According to ML-DFT (r2SCAN), the (10-12) surface of Al3SiSn (space group P63/mmc) has an electron work function of 4.21 eV. At the ML-DFT (PBEsol) level, a (001)-oriented tetragonal Lu2 N1 Nb3 surface (space group P4/nmm, tetragonal) shows an electron work function of 2.75 eV. According to ML-DFT (r2SCAN), the (001) surface of Ba3Sr4Ag (space group P4/mmm) has an electron work function of 2.45 eV. At the ML-DFT (r2SCAN) level, a (110)-oriented monoclinic Ge1 Ir2 La2 surface (space group C2/c, monoclinic) shows an electron work function of 2.36 eV. At the ML-DFT (PBEsol) level, a (013)-oriented orthorhombic Mo1 Ni6 Ta1 surface (space group Pmm2, orthorhombic) shows an electron work function of 4.95 eV. At the ML-DFT (r2SCAN) level, a (111)-oriented orthorhombic Hf3 N7 Pd7 Y7 Zn5 surface (space group Cmcm, orthorhombic) shows an electron work function of 3.35 eV. At the ML-r2SCAN+rVV10 level, a (001)-oriented monoclinic Bi3 Ir6 Pd1 Sn3 Y3 surface (space group C2/m, monoclinic) shows an electron work function of 4.12 eV. According to ML-DFT (r2SCAN), the (100) surface of Ti3VGa4 (space group Cmmm) has an electron work function of 4.25 eV. According to ML-DFT (PBEsol), a (10-11)-oriented hexagonal Al2 Ca1 Cu3 surface (space group P6/mmm, hexagonal) has an electron work function of 3.85 eV. At the ML-DFT (r2SCAN) level, a (201)-oriented tetragonal Al1 B1 Sc4 surface (space group P4/nbm, tetragonal) shows an electron work function of 3.41 eV. At the ML-DFT (r2SCAN) level, the (010) surface of La14V7Tc3N22 (space group Pmm2) shows an electron work function of 2.09 eV. According to ML-r2SCAN+rVV10, a (001)-oriented monoclinic Rh1 Sb2 Sr2 surface (space group C2/m, monoclinic) has an electron work function of 3.00 eV. At the ML-DFT (r2SCAN) level, a (100)-oriented orthorhombic ordered Ti0.5Zr1.5Si surface (space group Fmm2, orthorhombic) shows an electron work function of 3.99 eV. According to ML-DFT (r2SCAN), a (0001)-oriented trigonal Au1 Ir4 Pt4 Rh1 V1 surface (space group P-3m1, trigonal) has an electron work function of 5.20 eV. At the ML-DFT (r2SCAN) level, the (001) surface of V2Si3 (space group C2/m) shows an electron work function of 4.48 eV. According to ML-DFT (PBEsol), a (210)-oriented orthorhombic Hf3 Sb1 surface (space group Pnma, orthorhombic) has an electron work function of 3.95 eV. According to ML-DFT (r2SCAN), the (12-31) surface of LaTa2H6 (space group P63/m) has an electron work function of 3.26 eV. According to ML-DFT (r2SCAN), a (11-20)-oriented hexagonal Co3 Ge1 V2 surface (space group P6_3/mmc, hexagonal) has an electron work function of 4.31 eV. According to ML-DFT (r2SCAN), a (10-1)-oriented monoclinic Cu1 Hf2 P1 surface (space group P2_1/m, monoclinic) has an electron work function of 3.97 eV. According to ML-DFT (r2SCAN), a (112)-oriented orthorhombic B4 Mn2 Sc1 surface (space group Immm, orthorhombic) has an electron work function of 4.37 eV. At the ML-DFT (r2SCAN) level, a (01-14)-oriented trigonal Co3 Ti2 V1 surface (space group P-3m1, trigonal) shows an electron work function of 4.19 eV. At the ML-DFT (r2SCAN) level, a (201)-oriented monoclinic Ca1 Hf2 Ir2 surface (space group C2/m, monoclinic) shows an electron work function of 3.13 eV. At the ML-DFT (r2SCAN) level, the (100) surface of Sc5Au2In4 (space group Pbam) shows an electron work function of 3.83 eV. According to ML-DFT (r2SCAN), the (110) surface of BaRhGe2 (space group Cmcm) has an electron work function of 2.38 eV.